Source of all values: a machine-learned model estimating the named method's output, not calculations or measurements. Some random noise has been added.

For an extra O atom between lattice sites at the boundary between Si(110) and a film of In (remark: an idealized interface), we find the surrogate r2SCAN segregation energy (best interface site versus semiconductor bulk, negative values favour pile-up) to be -0.6 eV.
Note that the surrogate r2SCAN segregation energy (dopant energy at the best interface site minus that inside the semiconductor) for a single Cr interstitial at the interface of Hf5Ge3 on Si(001) (remark: an idealized interface) is -2.63 eV.
In the case of a single H interstitial sitting between the VP4 film and the SiGe(001) surface (remark: an idealized interface), the best-site segregation energy from surrogate r2SCAN is -1.1 eV.
The best-site segregation energy (interface minus semiconductor interior) that surrogate r2SCAN assigns to Sb on a host lattice site at the buried interface of TiGe2-covered Si(111) (remark: an idealized interface) is -0.1 eV.
With surrogate r2SCAN, the energy of segregation (dopant at the optimal interface site minus dopant in the semiconductor) for Ti at an interstitial site at the Si(110) face beneath a layer of Rh2Si (remark: an idealized interface) is -2.1 eV.
With the surrogate r2SCAN functional, the segregation energy (best interface site versus semiconductor bulk, negative values favour pile-up) for a substitutional Mg atom at the plane of contact between OsO2 and SiGe(001) (remark: an idealized interface) works out to about -3.5 eV.
When interstitial Zr at the interface between Sc3Si5 and Ge(001) (remark: an idealized interface) is treated with surrogate r2SCAN, the segregation energy per atom (most stable interface position minus a position inside the semiconductor) is -2.1 eV.
